Compound, Space group, Functional, Absolute infrared intensity of the most intense band [km/mol]
CaGeMgF6, P-31c, ML-r2SCAN and HSE06, 900
K4UO2(AsO4)2, P42/nmc, ML-DFT (r2SCAN), 2463
scandium monosilicate, Pnma, ML-DFT (r2SCAN), 1210
Ba4OBr6, P63mc, ML-r2SCAN+rVV10 and r2SCAN, 772
Tb2GeB2O8, Pbcn, ML-PBEsol+U, 1871
nickel thiogallate, Fddd, ML-DFT (r2SCAN), 416
CoRa2SbO6, C2/m, ML-r2SCAN+U and HSE06, 1443
copper(II) titanate, P21/c, ML-r2SCAN and HSE06, 1125
VHoFr3AtO5, P1, ML-DFT (r2SCAN), 1793
MnNaBr3, P63cm, ML-r2SCAN+U+rVV10 and HSE06, 200
Ti3CaZnMgSe9, P3, ML-r2SCAN+U and HSE06, 2679
Pb3Cu2ZnF18, R-3, ML-DFT (r2SCAN), 1286
CaBiO5P, P-1, ML-DFT (r2SCAN), 1216
W4BiAgO14, I4, ML-DFT (r2SCAN), 6772
CuPuLa4O13, P21, ML-r2SCAN+rVV10 and HSE06, 1718
SnCoSrO4, Imma, ML-r2SCAN+U and HSE06, 930
HgNa6Se4, P3m1, ML-r2SCAN+rVV10 and r2SCAN, 401
AmI3O9, P21/c, ML-DFT (r2SCAN), 1478
CuLaSrTeSe2, Cmcm, ML-r2SCAN+rVV10 and r2SCAN, 395
dinitrogen oxide, Pnma, ML-DFT (r2SCAN), 273
Pb15Ti2Ba15O34, P-1, ML-r2SCAN+rVV10 and r2SCAN, 4738
Sr3ZnIrO6, C2/c, ML-PBEsol+U, 1094
Ca2MgF6, P42/mnm, ML-DFT (r2SCAN), 862
AuRe2F12, P-1, ML-r2SCAN+rVV10 and HSE06, 856
LaIrO3, Pnma, ML-r2SCAN+U and HSE06, 760
GdLu2H3O3, Imm2, ML-DFT (r2SCAN), 3152
MoLiF6, P3112, ML-r2SCAN+U and HSE06, 805
lead bromide hydroxide, Pnma, ML-DFT (r2SCAN), 319
CsSbO3, Fd-3m, ML-DFT (r2SCAN), 1475
Zn4As2Te, I-42d, ML-r2SCAN+rVV10 and r2SCAN, 396
PrOH, R-3m, ML-r2SCAN and HSE06, 2395
SnZrTe4, Cmc21, ML-r2SCAN+rVV10 and r2SCAN, 250